Neural-network predictions for possibly hypothetical materials:

| formula | symmetry | system | theory | energy cost of swapping two nearby atoms [eV] |
|---|---|---|---|---|
| tetragonal F12HI2Rb | I4/mcm | F–I antisite pair, charge: 0 | ML-r2SCAN | 1.27 |
| tetragonal C2Ge7La10P7 | P4/nbm | P–Ge antisite pair, charge: 0 | ML-r2SCAN | 0.49 |